Ti3C2Cl2/1L-MoSi2N4 junction; ML-r²SCAN+rVV10; energy per unit area to separate the interface into unrelaxed slabs: 0.29 J/m²
Zr3Sr on amorphous ZrO2; ML-DFT (r2SCAN) (remark: a learned potential made the glass; this method failed a lab check); effective work function: 3.55 eV
RbNiCl2 (C2); ML-r²SCAN+rVV10; electron effective mass m*: 13.2 m₀
Pr2PbSi2S8 (Cc, No. 9), missing S atom (v_S); ML-r²SCAN with HSE06 band edges (remark: further charges may be stable; 4f levels left out); (-/0) thermodynamic transition level above the valence band edge: 2.83 eV